According to ML-r²SCAN with HSE06's shift, amorphous Si75Zr14Ti11 oxide (remark: a learned potential made the glass; this method failed a lab check) has a predicted Tauc band gap of 4.99 eV.